Formula	Method	Remark	Work of separation [J/m²]
R3̄m Pt₂Te₃(0001) on a P2₁/c ZrO₂(111̄) substrate	ML-r²SCAN+rVV10	this method failed a lab check	0.40
P4/mmm TaRu(110) on a Pnma GeS(100) substrate	ML-r²SCAN+rVV10	this method failed a lab check	2.37
P4₂/nmc HgI₂(001) on a Fd3̄m C(100) substrate	ML-r²SCAN+rVV10	this method failed a lab check	0.45
Pnma NdGaO₃(110) on a P2₁3 RuSi(100) substrate	ML-r²SCAN+rVV10	this method failed a lab check	1.81
Fm3̄m Xe(110) on a Pnma LaLuO₃(100) substrate	ML-r²SCAN+rVV10	this method failed a lab check	0.20
R3̄m Bi₂Se₃(0001) on a P6₃/mmc WSe₂(0001) substrate	ML-r²SCAN+rVV10	this method failed a lab check	0.28
P3̄m1 CaZn₂As₂(101̄1) on a Fm3̄m Xe(111) substrate	ML-r²SCAN+rVV10	this method failed a lab check	0.20
P3̄1m Ta₂N(101̄0) on a Pnma BaSi₂O₅(100) substrate	ML-r²SCAN+rVV10	this method failed a lab check	1.08
Cmcm CrB(111) on an I4/mmm Bi₂O₂Te(101) substrate	ML-r²SCAN+rVV10	this method failed a lab check	1.23
Amm2 BaTiO₃(010) on a R3̄m NaHF₂(011̄2) substrate	ML-r²SCAN+rVV10	this method failed a lab check	0.94
P2₁3 CoSi(100) on a P4/nmm BaHCl(001) substrate	ML-r²SCAN+rVV10	this method failed a lab check	0.57
P6/mmm ScB₂(0001) on an I4̄ Cu₂ZnSnS₄(001) substrate, lattice match 3	ML-r²SCAN+rVV10	this method failed a lab check	3.48
Fm-3m KBr(100) on Pbcn W2C(101), fit 2	ML-r²SCAN+rVV10	this method failed a lab check	0.79
P4̄m2 AlInAs₂(100) [zincblende (110)] on a P4̄m2 CdZnTe₂(112) [zincblende (110)] substrate	ML-r²SCAN+rVV10	this method failed a lab check	0.97
P21/c Ba2TiO4(001) on Pa-3 PtP2(100), fit 4	ML-r²SCAN+rVV10	this method failed a lab check	0.88
P4/mmm MnGa(110) on a R3m MoS₂(0001) substrate	ML-r²SCAN+rVV10	this method failed a lab check	0.77
P3̄m1 BaMg₂Bi₂(0001) on a R3m MoS₂(0001) substrate	ML-r²SCAN+rVV10	this method failed a lab check	0.43
Fm-3m LaSe(100) on I41/amd CaCrO4(100)	ML-r²SCAN+rVV10	this method failed a lab check	1.74
I4/mmm In(101) on an I4̄2d AgGaS₂(110) substrate	ML-r²SCAN+rVV10	this method failed a lab check	0.71
P3̄m1 SrZn₂P₂(101̄1) on a Pnma LaScO₃(100) substrate	ML-r²SCAN+rVV10	this method failed a lab check	0.87
Cmc2₁ HfGeTe₄(010) on a R3̄m Sb₂Te₂Se(0001) substrate	ML-r²SCAN+rVV10	this method failed a lab check	0.24
Pn3̄m Ag₂O(110) on a Pa3̄ CuS₂(110) substrate	ML-r²SCAN+rVV10	this method failed a lab check	1.08
Fm3̄m Pb(100) on a Pm3̄m NbO(100) substrate	ML-r²SCAN+rVV10	this method failed a lab check	2.15
P2/c MgWO₄(010) on a P2₁/m ZrTe₃(001) substrate	ML-r²SCAN+rVV10	this method failed a lab check	0.32
R3̄m RbLaO₂(0001) on a R3̄m BaNiF₆(112̄0) substrate	ML-r²SCAN+rVV10	this method failed a lab check	0.86
Pm-3m TiRe(100) on I4/mmm Sr2TiO4(001), fit 2	ML-r²SCAN+rVV10	this method failed a lab check	1.76
R-3m GeSb2Te4(0001) on P-31m InSiTe3(0001)	ML-r²SCAN+rVV10	this method failed a lab check	0.27
P6₃/mmc SrAgP(101̄0) on a Fm3̄m ThN(100) substrate	ML-r²SCAN+rVV10	this method failed a lab check	1.21
Cmcm Hf₃AlN(001) on a Cmcm BPO₄(011) substrate	ML-r²SCAN+rVV10	this method failed a lab check	1.21
Ibam Ba₂ZnAs₂(010) on a Fd3̄m C(100) substrate	ML-r²SCAN+rVV10	this method failed a lab check	1.32
P4₂/mnm TaO₂(100) on a Fm3̄m CaSe(100) substrate	ML-r²SCAN+rVV10	this method failed a lab check	0.66
P6₃/mmc Ti₂GaN(0001) on a F4̄3m NiMnSb(111) substrate	ML-r²SCAN+rVV10	this method failed a lab check	3.76